| formula | space group | case | theory | remark | transition level above valence band (0/-1) [eV] |
|---|---|---|---|---|---|
| Be1 S4 Se2 Zn1 Zr2 | #38 | Li at the Be position (Li_{Be}) | ML-HSE06 hybrid DFT | further charges may be stable | 0.1 |
| Al1 Ge2 Mg2 P5 | #82 | P vacancy defect (Vac_{P}) | ML-HSE06 hybrid DFT | further charges may be stable | 1.2 |
| Ca1 Sr4 Te5 | #87 | Sr-on-Ca antisite (Sr_{Ca}) | ML-r²SCAN+rVV10 with HSE06 band edges | further charges may be stable | 2.8 |
| O4 Si1 Zn2 | #36 | interstitial O (O_{i}) | ML-HSE06 hybrid DFT | further charges may be stable | 2.7 |
| S3 Sb8 Se9 | #2 | Zr at the Se position (Zr_{Se}) | ML-HSE06 hybrid DFT | further charges may be stable | 1.1 |
| P10 Ra1 Si7 | #1 | B at the Si position (B_{Si}) | ML-HSE06 hybrid DFT | further charges may be stable | 0.3 |
| Be1 Te1 | #186 | Li at the Be position (Li_{Be}) | ML-r²SCAN with HSE06 band edges | further charges may be stable | 0.1 |
| Cu4 Ge1 P8 | #88 | C at the P position (C_{P}) | ML-r²SCAN+rVV10 with HSE06 band edges | further charges may be stable | 0.1 |
| Fe1 P4 | #2 | Pd at the P position (Pd_{P}) | ML-r²SCAN with HSE06 band edges | further charges may be stable | 1.2 |
| B4 Ca1 S7 | #31 | Li at the Ca position (Li_{Ca}) | ML-DD-RSH-CAM | further charges may be stable | 0.6 |
| Ag1 Al1 Te4 Zn2 | #121 | Sb at the Te position (Sb_{Te}) | ML-DD-RSH-CAM | further charges may be stable | 0.7 |
| Cd2 Se4 Sn1 | #82 | Cd vacancy defect (Vac_{Cd}) | ML-DD-RSH-CAM | further charges may be stable | 0.9 |
| O2 Ra1 | #139 | N at the O position (N_{O}) | ML-HSE06 hybrid DFT | further charges may be stable | 2.8 |
| B2WO6 | P42/mnm | W on B's site | ML-HSE06 hybrid DFT | further charges may be stable | 2.9 |
| BaAgScSe3 | P21/m | Zr on Sc's site | ML-r²SCAN+rVV10 with HSE06 band edges | further charges may be stable | 1.6 |
| As2 Ge1 | #26 | C at the As position (C_{As}) | ML-r²SCAN with HSE06 band edges | further charges may be stable | 0.4 |
| Ag2 In2 S3 Te1 | #5 | S vacancy defect (Vac_{S}) | ML-DD-RSH-CAM | further charges may be stable | 1.6 |
| Mg2CdZn2Se5 | I-4m2 | Ni on Cd's site | ML-r²SCAN+rVV10 with HSE06 band edges | further charges may be stable | 2.1 |
| Ir1 P1 Si1 | #31 | Ir vacancy defect (Vac_{Ir}) | ML-r²SCAN+rVV10 with HSE06 band edges | further charges may be stable | 0.5 |
| Ru1 Te2 | #58 | As at the Te position (As_{Te}) | ML-HSE06 hybrid DFT | further charges may be stable | 0.0 |
| As4 Mg1 Sn2 Zn1 | #82 | Mo at the As position (Mo_{As}) | ML-DD-RSH-CAM | further charges may be stable | 0.8 |
| Cu2 Hg1 S1 Se3 Si1 | #8 | N at the S position (N_{S}) | ML-DD-RSH-CAM | further charges may be stable | 0.7 |
| Cd3 N4 W1 | #31 | N vacancy defect (Vac_{N}) | ML-DD-RSH-CAM | further charges may be stable | 2.4 |
| Ag1 O6 Sb1 Te1 | #163 | H in an interstitial position (H_{i}) | ML-r²SCAN with HSE06 band edges | further charges may be stable | 1.9 |